compound & symmetry & case & functional & formation energy of a close antisite pair [eV] \\
\hline
ScCuSn2 & Cmcm & Sn and Cu on each other's sites, charge: 0 & ML-r2SCAN meta-GGA & 1.08 \\
Ba2BiNbO6 & Fm-3m, no. 225 & Bi_Nb + Nb_Bi antisite pair, charge: 0 & ML-r2SCAN meta-GGA & 0.98 \\
CuAuF4 & P-1, no. 2 & Cu_Au + Au_Cu antisite pair, charge: 0 & ML-r2SCAN meta-GGA & 0.65 \\
nickel germanate & P-42m, no. 111 & Ni_Ge + Ge_Ni antisite pair, charge: 0 & ML-r2SCAN meta-GGA & 2.46 \\
Gd2CdS4 & I4/mmm & Cd and Gd on each other's sites, charge: 0 & ML-r2SCAN meta-GGA & 1.14 \\
Na5TaWSe8 & P-4, no. 81 & W_Na + Na_W antisite pair, charge: 0 & ML-r²SCAN+rVV10 & 3.86 \\
Mg3O & P63/mmc, no. 194 & O_Mg + Mg_O antisite pair, charge: 0 & ML-r2SCAN meta-GGA & 4.15 \\
Zn9Ga2Si & P4/mmm, no. 123 & Si_Zn + Zn_Si antisite pair, charge: 0 & ML-r2SCAN meta-GGA & -0.04 \\
HgZnTe2 & R3m, no. 160 & Zn_Hg + Hg_Zn antisite pair, charge: 0 & ML-r²SCAN+rVV10 & -0.02 \\
Y6O8(O2) & C2/m, no. 12 & Y_O + O_Y antisite pair, charge: 0 & ML-r2SCAN meta-GGA & 9.60 \\
Mn3Co20B6 & Fm-3m, no. 225 & Co_Mn + Mn_Co antisite pair, charge: 0 & ML-r2SCAN meta-GGA & -0.07 \\
Pb6SiO8 & P31c, no. 159 & Pb_Si + Si_Pb antisite pair, charge: 0 & ML-r2SCAN meta-GGA & 2.44 \\
RbAgHfS3 & P21/m, no. 11 & Ag_Rb + Rb_Ag antisite pair, charge: 0 & ML-r2SCAN meta-GGA & 2.18 \\
Ac3InSe6 & Cmc21, no. 36 & Ac_Se + Se_Ac antisite pair, charge: 0 & ML-r²SCAN+rVV10 & 6.44 \\
Lu2Hf3Zn2Co10 & R-3m, no. 166 & Zn_Co + Co_Zn antisite pair, charge: 0 & ML-r2SCAN meta-GGA & 0.01 \\
CoTaTe3 & P21/m & Co and Ta on each other's sites, charge: 0 & ML-r²SCAN+rVV10 & 1.90 \\